- triclinic Nb4TaZr (P-1): ML-DFT (r2SCAN) resistivity times mean free path along worst axis 8 ×10⁻¹⁶ Ω m²
- monoclinic Ir4InMn (C2/m): ML-DFT (r2SCAN) resistivity times mean free path along worst axis 29 ×10⁻¹⁶ Ω m²
- Mg2ZrGa4 (I4/mmm): ML-DFT (r2SCAN) resistivity times mean free path along worst axis 18 ×10⁻¹⁶ Ω m²
- orthorhombic CuPt6Fe5 (Cmmm): ML-DFT (r2SCAN) resistivity times mean free path along worst axis 14 ×10⁻¹⁶ Ω m²
- trigonal Ni4Zn6YLa (P-31c): ML-DFT (r2SCAN) resistivity times mean free path along worst axis 23 ×10⁻¹⁶ Ω m²
- YAg4Si2 (Cmmm): ML-DFT (r2SCAN) resistivity times mean free path along worst axis 16 ×10⁻¹⁶ Ω m²
- rhombohedral Zr3MnSe8 (R-3m): ML-r²SCAN+rVV10 resistivity times mean free path along worst axis 233 ×10⁻¹⁶ Ω m²
- rhombohedral Ni3V8ScSb8 (R3m): ML-DFT (r2SCAN) resistivity times mean free path along worst axis 97 ×10⁻¹⁶ Ω m²